| Compound | Symmetry | Theory | Result |
|---|---|---|---|
| tetragonal ZrMoAg2Ge4 | No. 99 | ML-r²SCAN | ρλ 35.6 ×10⁻¹⁶ Ω m² |
| tetragonal SrRhRuGe2 | No. 119 | ML-r²SCAN | mean atomic volume 19.1 Å^3/atom |
| orthorhombic La2ZrGa3Si2O5 | No. 35 | ML-r²SCAN | real part of the dielectric function at 633 nm 7.6 |
| hexagonal BaCo3Si2 | No. 191 | ML-r²SCAN | lowest principal unscreened plasma frequency 2.32 eV |